Machine-learning estimates, not calculations

When Nb on Ga's site next to interstitial C in α-GaN is calculated with ML-estimated HSE06, the binding energy with pair and constituents neutral is 1.62 eV. When N interstitial, q = +1 in CdTe (zinc-blende) is calculated with ML-estimated r2SCAN, the energy barrier for diffusion (excluding formation) is 0.86 eV. When interstitially diffusing N, q = +1 in 4H-SiC is calculated with ML-predicted HSE06, the hopping barrier for long-range diffusion is 2.65 eV. We ran ML-estimated HSE06 on a H_i interstitial beside interstitial Cu in α-quartz SiO2 and found that its equilibrium binding energy at the valence band's top is -1.79 eV. We ran estimated HSE06 on the nearest-neighbour pair of a single Ge atom replacing Zn and S on the O sublattice in wurtzite ZnO and found that its energy released by the reaction Ge_Zn(+1) + S_O(0) → Ge_Zn–S_O(+1) is 0.02 eV. When one C atom in an interstitial position immediately neighbouring Sn substituting for Al in wurtzite AlN [P63mc] is calculated with ML-estimated HSE06, the energy lowering upon pairing, Sn_Al(+1) + C_i(-2) → Sn_Al–C_i(-1) is 1.83 eV. When O migration by the vacancy mechanism in C [Fd-3m] (diamond-cubic, on C's site, paired with a vacancy of C, charge 0) is calculated with ML-predicted r2SCAN, the migration energy is 6.34 eV. When C hopping via vacancies in GeO2 [P42/mnm] (rutile, on O's site, paired with a vacancy of O, charge 0) is calculated with ML-r2SCAN, the energy barrier for diffusion (excluding formation) is 2.84 eV. We ran ML-HSE06 on As in place of one O atom next to Cd in place of one In atom in bixbyite In2O3 and found that its binding energy (positive if they attract) (As_O(0) + Cd_In(-1) → As_O–Cd_In(-1)) is 0.49 eV. When S at a Ge site paired with a Mn interstitial in alpha-Ge is calculated with ML-estimated HSE06, the reaction energy gain for S_Ge(0) + Mn_i(+1) → S_Ge–Mn_i(+1) is 1.44 eV. When a Ta_In substitution beside Nb in place of one In atom in zinc-blende InP [F-43m] is calculated with ML-estimated HSE06, the binding energy evaluated at the valence band's top is -1.13 eV. We ran ML-estimated HSE06 on N on B's site next to Se on N's site in h-BN [P63/mmc] (remark: shallow levels aren't counted) and found that its (+1/0) level measured from the valence band maximum is 2.96 eV. When a complex of an As_Si substitution and a manganese interstitial in silicon is calculated with ML-estimated HSE06, the fixed-charge binding energy (q = +1) is 0.08 eV. We ran estimated HSE06 on Zr on the Ga site beside substitutional C on the As sublattice in zinc-blende GaAs [F-43m] and found that its pair binding energy (C_As(-1) + Zr_Ga(+1) → C_As–Zr_Ga(0)) is 0.49 eV. When Se on O's site next to interstitial H in monoclinic HfO2 is calculated with ML-HSE06, the binding energy for E_F pinned at the host's own trapped hole's level is -1.6 eV. When one Na atom in place of a host In atom adjacent to a single As atom replacing Zn in InGaZnO4 [P2/m] (an ordered alloy) is calculated with estimated HSE06, the binding energy of the complex formed via As_Zn(+3) + Na_In(-1) → As_Zn–Na_In(+2) is 1.25 eV. We ran surrogate r2SCAN on the +1 state of interstitially diffusing I in Ga2O3 [C2/m] (β-phase) and found that its migration barrier is 0.35 eV. When the nearest-neighbour pair of a single N vacancy and the Ga-on-Si substitution in orthorhombic Si2N2O is calculated with ML-HSE06, the binding energy with the Fermi level at the valence band's top is 2.19 eV. When the first-neighbour pair formed by the Hf-on-Zr substitution and a single S atom replacing O in monoclinic ZrO2 is calculated with estimated HSE06, the binding energy associated with Hf_Zr(0) + S_O(-1) → Hf_Zr–S_O(-1) is 0.06 eV. We ran surrogate HSE06 on a single Ca atom replacing Hf immediately neighbouring the La-on-Hf substitution in HfZrO4 [Pc] (an ordered alloy) (remark: shallow levels aren't counted) and found that its +2/+1 ionization level above the VBM is 0.33 eV. When Mo on the W sublattice directly beside a single Al atom replacing W in bulk 2H-WS2 is calculated with estimated HSE06, the binding energy (positive if they attract) (Fermi level at the conduction band's bottom) is -0.24 eV. When an extra, interstitial fluorine atom beside carbon substituting for aluminum in sapphire (Al2O3) is calculated with estimated HSE06, the binding energy (positive if they attract) (C_Al(-3) + F_i(-1) → C_Al–F_i(-4)) is -0.28 eV. We ran ML-HSE06 on Lu on W's site next to interstitial Be in bulk 2H-WSe2 and found that its energy gain upon Lu_W(-2) + Be_i(+2) → Lu_W–Be_i(0) is 1.94 eV. When Fe interstitial, q = +1 in MgO [Fm-3m] (rock-salt) is calculated with ML-estimated r2SCAN, the migration barrier is 0.27 eV.